Surrogate-model predictions

the BiOI (001) (P4/nmm)/CdCl$_{2}$ (0001) (R$\bar{3}$m) interface was studied in ML-predicted r²SCAN+rVV10, where its work per unit area to separate the interface into two free surfaces equals 0.16 J/m².
the Mg (10$\bar{1}$0) (P6$_{3}$/mmc)/AgGaS$_{2}$ (101) (I$\bar{4}$2d) interface was studied in ML-predicted r²SCAN+rVV10 (remark: this method failed a lab check: work of separation), where its work per unit area to separate the interface into two free surfaces equals 1.41 J/m².